Ag2Al2Te3S [C2], interstitial H, in the growth that favours it most
functional: ML-r²SCAN+rVV10 with HSE06 band edges
remark: further charges may be stable
energy of defect formation with the Fermi level at the gap centre: 1.6 eV

MgHgZn2Se4 [I-42m], interstitial H, in the growth that favours it most
functional: ML-r²SCAN+rVV10 with HSE06 band edges
remark: further charges may be stable
energy of defect formation with the Fermi level at the gap centre: 1.4 eV

monoclinic Al4N2Te2Se [Cc, monoclinic], Si at the Al position
functional: an ML model of the study of a defect (r²SCAN+rVV10, against HSE06's band edges, with one trapped carrier's self-interaction removed)
remark: further charges may be stable
E_form (mid-gap Fermi level, growth conditions favoring the defect): 1.0 eV

rhombohedral Ca2CdSnTe4 [R-3m, rhombohedral], H interstitial
functional: an ML model of the study of a defect (r²SCAN+rVV10, against HSE06's band edges)
remark: further charges may be stable
E_form (mid-gap Fermi level, growth conditions favoring the defect): 1.7 eV

monoclinic CuPt2S4 [P2/m, monoclinic], Cl at the S position, at the defect's most favorable μ limit
functional: ML-r²SCAN with HSE06 band edges
remark: further charges may be stable
energy of defect formation with the Fermi level at the gap centre: 0.8 eV

LaAl3(BO3)4 [R32], O vacancy, in the growth that favours it most
functional: ML-r²SCAN with HSE06 band edges
remark: further charges may be stable
energy of defect formation with the Fermi level at the gap centre: 1.8 eV

triclinic C18H21O6P [P1, triclinic], missing H atom, at the defect's most favorable μ limit
functional: ML-r²SCAN with HSE06 band edges
remark: further charges may be stable
energy of defect formation with the Fermi level at the gap centre: 1.7 eV

trigonal Sr3Ga3SbSi2O14 [P321, trigonal], Te at the Sb position, at the defect's most favorable μ limit
functional: ML-r²SCAN with HSE06 band edges
remark: further charges may be stable
energy of defect formation with the Fermi level at the gap centre: -0.1 eV

monoclinic LiMg2ScTeRuSe6 [P2_1, monoclinic], F at the Se position, at the defect's most favorable μ limit
functional: ML-r²SCAN with HSE06 band edges
remark: further charges may be stable
energy of defect formation with the Fermi level at the gap centre: 1.7 eV

cubic calcia (CaO) [Fm-3m, cubic], O self-interstitial, at the defect's most favorable μ limit
functional: ML-r²SCAN+rVV10 with HSE06 band edges
remark: further charges may be stable
energy of defect formation with the Fermi level at the gap centre: 2.4 eV

orthorhombic GaAgSb4Se8 [P2_12_12_1, orthorhombic], Eu at the Ag position, at the defect's most favorable μ limit
functional: ML-r²SCAN with HSE06 band edges
remark: further charges may be stable
energy of defect formation with the Fermi level at the gap centre: 0.8 eV

SiS2 [P21/c], C on Si's site, in the growth that favours it most
functional: ML-r²SCAN+rVV10 with HSE06 band edges
remark: further charges may be stable
energy of defect formation with the Fermi level at the gap centre: 1.5 eV

monoclinic InGa3S5 [P2_1, monoclinic], H interstitial, at the defect's most favorable μ limit
functional: ML-r²SCAN with HSE06 band edges
remark: further charges may be stable
energy of defect formation with the Fermi level at the gap centre: 1.4 eV

hexagonal Mo3WS4O4 [P6_3mc, hexagonal], missing S atom, at the defect's most favorable μ limit
functional: ML-r²SCAN+rVV10 with HSE06 band edges
remark: further charges may be stable
energy of defect formation with the Fermi level at the gap centre: 1.7 eV

Cd4SeS3 [Pmn21], interstitial H
functional: an ML model of the study of a defect (r²SCAN, against HSE06's band edges)
remark: further charges may be stable
E_form (mid-gap Fermi level, growth conditions favoring the defect): 1.2 eV

trigonal RbTa3O6(SeO3)2 [P-3m1, trigonal], Hf at the Ta position, at the defect's most favorable μ limit
functional: ML-r²SCAN with HSE06 band edges
remark: further charges may be stable
energy of defect formation with the Fermi level at the gap centre: 0.2 eV

In3NP2 [Ama2], Si on P's site, in the growth that favours it most
functional: ML-r²SCAN+rVV10 with HSE06 band edges
remark: further charges may be stable
energy of defect formation with the Fermi level at the gap centre: 2.2 eV

orthorhombic Bi2MoO6 [Aea2, orthorhombic], N at the O position
functional: an ML model of the study of a defect (r²SCAN, against HSE06's band edges)
remark: further charges may be stable
E_form (mid-gap Fermi level, growth conditions favoring the defect): 3.0 eV

orthorhombic Ca15PoS14 [Immm, orthorhombic], Po self-interstitial, at the defect's most favorable μ limit
functional: ML-r²SCAN with HSE06 band edges
remark: further charges may be stable
energy of defect formation with the Fermi level at the gap centre: 4.0 eV

orthorhombic CuAuIn2S4 [Fmm2, orthorhombic], Cl at the S position, at the defect's most favorable μ limit
functional: ML-r²SCAN with HSE06 band edges
remark: further charges may be stable
energy of defect formation with the Fermi level at the gap centre: 0.6 eV

monoclinic BT2 (BaTi2O5) [C2/c, monoclinic], missing O atom, at the defect's most favorable μ limit
functional: ML-r²SCAN with HSE06 band edges
remark: further charges may be stable
energy of defect formation with the Fermi level at the gap centre: -2.2 eV

tetragonal Mg2HgCdS4 [I-42m, tetragonal], Sm at the Hg position, at the defect's most favorable μ limit
functional: ML-r²SCAN with HSE06 band edges
remark: further charges may be stable
energy of defect formation with the Fermi level at the gap centre: 0.9 eV

cubic BaMg3ZnTe5 [P2_13, cubic], missing Zn atom, at the defect's most favorable μ limit
functional: ML-r²SCAN with HSE06 band edges
remark: further charges may be stable
energy of defect formation with the Fermi level at the gap centre: 0.7 eV

tetragonal magnesium germanium diarsenide (MgGeAs2) [I-42d, tetragonal], Cr at the Ge position
functional: an ML model of the study of a defect (r²SCAN, against HSE06's band edges)
remark: further charges may be stable
E_form (mid-gap Fermi level, growth conditions favoring the defect): 1.4 eV

anti-K2NiF4-type Ca4Bi2O, F interstitial
functional: an ML model of the study of a defect (r²SCAN+rVV10, against HSE06's band edges)
remark: further charges may be stable
E_form (mid-gap Fermi level, growth conditions favoring the defect): 1.0 eV

monoclinic Sr2Zn2As3 [C2/m, monoclinic], Sn at the As position, at the defect's most favorable μ limit
functional: ML-r²SCAN with HSE06 band edges
remark: further charges may be stable
energy of defect formation with the Fermi level at the gap centre: 1.5 eV

triclinic Sr3Ga4O9 [P-1, triclinic], Zn interstitial
functional: an ML model of the study of a defect (r²SCAN, against HSE06's band edges, with one trapped carrier's self-interaction removed)
remark: further charges may be stable
E_form (mid-gap Fermi level, growth conditions favoring the defect): 0.2 eV

orthorhombic NiSO3 [Pnma, orthorhombic], missing Ni atom, at the defect's most favorable μ limit
functional: ML-r²SCAN with HSE06 band edges
remark: further charges may be stable
energy of defect formation with the Fermi level at the gap centre: 0.7 eV

ZrSnO4 [Cmmm], interstitial Bi
functional: an ML model of the study of a defect (r²SCAN, against HSE06's band edges)
remark: further charges may be stable
E_form (mid-gap Fermi level, growth conditions favoring the defect): 2.8 eV

orthorhombic boric oxide (B2O3) [Cmc2_1, orthorhombic], H interstitial, at the defect's most favorable μ limit
functional: ML-r²SCAN with HSE06 band edges
remark: further charges may be stable
energy of defect formation with the Fermi level at the gap centre: 2.7 eV

tetragonal Cs4GeS4 [P4_2/nmc, tetragonal], Mn at the Ge position, at the defect's most favorable μ limit
functional: ML-r²SCAN+rVV10 with HSE06 band edges
remark: further charges may be stable
energy of defect formation with the Fermi level at the gap centre: 0.1 eV

MgNiF6 [Fm-3m], F vacancy, in the growth that favours it most
functional: ML-r²SCAN with HSE06 band edges
remark: further charges may be stable
energy of defect formation with the Fermi level at the gap centre: 1.0 eV